Estimates, from a fitted model

Columns: ML-estimated atomic volume Ω [Å³]; ML-estimated hardness [GPa]; ML-estimated elastic modulus [GPa]; ML-estimated enthalpy of formation [eV atom⁻¹]
C6H5ZnCl2O = 13.00 1.65 14.7 -0.30
Br6Rb2Re = 32.5 0.86 18.1 -1.2
LiFeTe2 = 24.1 1.01 34.0 -0.51
CaNi9Si4 = 12.36 10.1 201 -0.52
Ba4Fe2I5O4 = 28.0 1.98 41.3 -2.2
BKO5Si2Ti6 = 12.29 9.5 232 -2.1
K2NaNbS4 = 27.6 1.14 21.7 -1.4
KZn0.1Cd3.9P3 = 24.3 1.97 52 -0.30
Ba2H2O12S3 [P213] = 13.29 1.82 47.6 -2.1
Cu4I6O = 28.2 1.30 25.2 -0.30
As2CdCl9SrV = 26.3 1.26 24.9 -1.4
Lu0.95Mn0.05Zn3B = 15.01 6.1 153 -0.37
Ge3Ni2O15Pb4S = 13.97 3.47 78 -1.5
GdH8KO20Re4 = 13.33 2.33 37.0 -1.7
Li4Pr2.85Y0.15Ge4 = 20.3 4.57 105 -0.73
KHo(TeO4)2 = 14.12 4.81 101 -1.9
EuIn2Ir = 22.7 3.18 82 -0.56
Ag3KSe5Sm2 = 25.5 1.30 57 -1.3
Ca6Nb3O22Se2Y3 = 13.47 5.6 132 -3.0
CrIr4S10Sr = 17.89 6.0 123 -0.76
CsGeO5Sb = 15.97 5.1 111 -1.9
CaSi0.67Ge0.33O3 = 13.22 6.9 121 -3.2
NaS2H6PC6O4 = 12.56 1.62 16.1 -0.56
W2As2PbO12 = 13.81 4.78 96 -1.8